Please note that all values here are machine-learned estimates of the indicated method's results, not actual calculations or measurements. Some random noise has been added.

What does ML-estimated r²SCAN give for the relaxed work of separation (impurity left on the energetically preferred surface) of the Rh (111)/tetragonal zirconia-type HfO$_2$ (001) boundary decorated with 0.42 ML of Cr (remark: not checked against measurements)? 1.7 J m⁻².
We consider the Cr interstitial added to a cluster of four Zn substituted next to a vacancy in diamond cubic Si (Fd-3m), for which the ML-estimated HSE06 interstitial detachment energy (cost of moving the added interstitial far from the cluster, all species neutral) is 2.4 eV.
Applied to the Be_Si substitutional defect in the interfacial region of TiN/Si (110) (remark: an idealized interface), ML-estimated r²SCAN gives the minimum segregation energy (interface minus semiconductor interior, at the most favourable site) as -1.7 eV.
For reference, the ML-estimated r²SCAN separation energy per unit area (after relaxation, impurity kept on the side that minimizes the energy) for Pb (001) bonded to RhSi (110) with 9.2e14 atoms/cm² of Ti in between (remark: not checked against measurements) is 1.7 J m⁻².
The ML-estimated r²SCAN prediction for the relaxed separation energy per unit area of a film of Sn (100) on rock salt-type TaN (001) with C at a coverage of 0.90 ML at the interface (remark: not checked against measurements) is 0.6 J m⁻².
The predicted pair binding energy for the 1NN complex of one Au atom in place of a host W atom with an added Li atom on top of the layer in WSe$_2$ monolayer (remark: all defects neutral), using ML-estimated HSE06, is about 1.8 eV.
Q: What is the ML-estimated HSE06 binding energy Eb for neutral defects (> 0 is attractive) for Be on Zn's site next to Hf on Ga's site in InGaZnO4 (P2/m, an ordered alloy)? A: 1.0 eV.
Within the ML-estimated HSE06 approximation, the pair binding energy for neutral pair from neutral constituents (> 0 is attractive) for the iron–zinc complex (Fe_Si–Zn_i) in alpha-quartz O2Si takes the value 6.36 eV.
Result for an interface holding C at a dose of 4.1e14 cm^-2 between Pd (111) and BeAl$_2$O$_4$ (100) (remark: this method failed a lab check: a work of adhesion's change between two substrates), ML-estimated r²SCAN+rVV10 level, work of separation (relaxed, with the impurity staying on whichever surface gives the lower energy): 1.7 J m⁻².
Note on a niobium–chlorine defect pair (Nb_{i}–Cl_{O}) in theta-aluminum oxide: association energy (neutral defects, positive means attraction) with ML-estimated HSE06 is -0.7 eV.
Density functional theory with ML-estimated HSE06 puts the binding energy E_b (neutral pair from neutral constituents, isolated defects minus complex) for the N-Mg pair (Nᵢ–Mg_{Ge}) in zinc-blende SiGe (F4̄3m, No. 216, an ordered alloy) at 2.49 eV.
What does ML-estimated r²SCAN give for the dopant segregation energy (positive if the dopant prefers the semiconductor interior to every interface site) of Zr$_2$Si (relaxed from COD 2310931) on Si (111) with substitutional Ge at the interface (remark: an idealized interface)? -0.10 eV.
Note on a Cd-for-Hf substitution complexed with an O interstitial in HfZrO4 (Pc, ordered alloy structure): association energy for neutral defects (isolated defects minus complex) with ML-estimated HSE06 is 0.4 eV.
Using ML-estimated r²SCAN, we find that the work of separation after relaxation for Mo (110)/La$_2$O$_3$ (0001) with a sheet density of 5.6e14 C atoms per cm² between film and substrate (remark: not checked against measurements) is 1.0 J m⁻².
Question: For an interstitial Nb atom placed at the IrSi-on-Si (110) interface (remark: an idealized interface), what is the dopant segregation energy (best interface site relative to the semiconductor interior, negative if the interface is preferred) in ML-estimated r²SCAN? Answer: about -1.1 eV.
ML-estimated r²SCAN solute segregation energy (energy with the dopant at its preferred interface site less that with it in the semiconductor) for the LaC$_2$/Si (001) interface with an extra N atom between lattice sites (remark: an idealized interface): about -3.4 eV.
The relaxed work of separation (cost per unit area of detaching the film, with the impurity on the more favourable face) for CoSi (110) covered first with 1.2e15 O atoms per square centimetre and then with Au (111) (remark: this method has passed no lab check, and failed one on pairs that react), according to ML-estimated r²SCAN+rVV10, is about 0.3 J m⁻².
